Calculated results with some random noise added

1. monoclinic HfO2, pair made of Ti incorporated on the Hf sublattice and the O vacancy: approximate DFT-HSE06 binding energy (positive if they attract) (Ti_Hf(0) + v_O(+1) → Ti_Hf–v_O(+1)) 1.1 eV
2. monoclinic O2Zr (P2_1/c, no. 14), pair made of Al incorporated on the Zr sublattice and Al incorporated on the Zr sublattice: approximate DFT-HSE06 binding energy (positive if they attract) (between neutral defects) 1.7 eV
3. 3C-CSi, Mn interstitial migration, 1+ charge state: approximate DFT-r2SCAN (remark: At the highest saddle the closed shell isn't the lowest electronic state; If the spin changes on the way, to 4 unpaired electrons, the barrier in r2SCAN could be as low as 2.45 eV; If the spin changes on the way, to 4 unpaired electrons, the barrier in HSE06 could be as low as 2.24 eV; If the spin changes on the way, to 2 unpaired electrons, the barrier in r2SCAN in the smaller cell could be as low as 3.25 eV) migration barrier (in all three dimensions) 3.98 eV